At the ML model of the study of adsorption in HSE06+D4 (starting from r²SCAN's structures) level, the (11-23) surface plane of In3 N5 Y2 in No. 160 shows an E_ads of CO (HSE06+D4) of -1.9 eV.
At the ML-RPBE level, the (010) surface plane of Ga1 La2 Zn3 in No. 69 shows a DFT-RPBE adsorption energy E_ads of N of -1.4 eV.
According to ML-RPBE, the (01-111) surface plane of Al8 Ir1 Rh7 in No. 160 has a DFT-RPBE adsorption energy E_ads of N of 0.3 eV.
According to ML-RPBE, the (10-12) surface of YbNi4B in P6/mmm has an E_ads of CO (RPBE) of -1.9 eV.
According to an ML model of the study of adsorption in HSE06+D4 (starting from r²SCAN's structures), the (111) surface of ZrTi in Pmma has a Cl* adsorption energy ΔE_ads (hybrid DFT, HSE06+D4) of -3.2 eV.
According to ML-RPBE, the (001) surface plane of Ni1 Sn3 Y1 in No. 107 has a DFT-RPBE adsorption energy E_ads of S of -1.2 eV.
At the ML-r²SCAN level, the (101) surface plane of Dy1 S3 Sc1 in No. 62 shows a Cl adsorption energy (r2SCAN) of -0.8 eV.
According to ML-RPBE, the (017) surface plane of La1 P2 Rh5 in No. 71 has an E_ads of CO (RPBE) of -1.9 eV.
At the ML-r²SCAN level, the (30-31) surface plane of Ga3 Ge2 La3 Mn1 in No. 189 shows a S adsorption energy (r2SCAN) of -2.8 eV.
According to ML-r²SCAN, the (130) surface plane of Al2 Hf1 S1 in No. 63 has an O adsorption energy (r2SCAN) of -2.2 eV.
According to an ML model of the study of adsorption in HSE06 (starting from r²SCAN+rVV10's structures), the (001) surface plane of Al1 Ge2 La1 Li1 in No. 119 has an energy of adsorption of CO from the Heyd–Scuseria–Ernzerhof (HSE06) functional of -0.7 eV.
At the ML-RPBE level, the (11-22) surface of Ti3S in P-31c shows a DFT-RPBE adsorption energy E_ads of H of -1.2 eV.
According to ML-RPBE, the (001) surface of Ru3Ge in Pmmn has an E_ads of OH (RPBE) of 0.2 eV.
At the ML-RPBE level, the (11-20) surface plane of ordered Nb₂Sn₀.₅Ge₀.₅B in No. 187 shows a DFT-RPBE adsorption energy E_ads of H of -0.7 eV.
According to ML-r²SCAN, the (40-3) surface plane of B2 Mn5 Nb1 Sc2 in No. 8 has an O adsorption energy (r2SCAN) of -3.0 eV.
At the ML-RPBE level, the (010) surface of InN in Pnnm shows an E_ads of COOH (RPBE) of -0.7 eV.